Within ML-r²SCAN, monoclinic Zr4Rh3Pd [Pm, monoclinic] is found to have an elastic modulus c44 of 49.1 GPa.
monoclinic Sc11AgSn2Ge7 [C2/m, monoclinic] was studied in ML-r²SCAN, where its interband contribution to ε2 at 0.5 eV equals 43.8.
Within ML-r²SCAN, Lu7Ni2H15 [P-3m1] is found to have an imaginary part of the dielectric constant at a wavelength of 633 nm of 5.2.
Within ML-r2SCAN+rVV10, hexagonal Ru2SiTe2 [P6_3/mmc, hexagonal] is found to have a density of states at the Fermi level of 0.545 per eV per atom.
Within ML-r²SCAN, hexagonal PrInPt [P-62m, hexagonal] is found to have an average volume per atom of 23.4 Å3/atom.
Within ML-r2SCAN+rVV10, monoclinic Ba6PdAs2N [P2_1/c, monoclinic] is found to have an interband contribution to ε2 at 2 eV of 7.3.
Within ML-r²SCAN, tetragonal Y8Si5As [I-4, tetragonal] is found to have an atomisation energy per atom of 5.16 eV/atom.
Within ML-r2SCAN+rVV10, Tl(0001) on PtCoO2(01−12) (delafossite structure) is found to have an interfacial spacing d of 1.92 angstrom.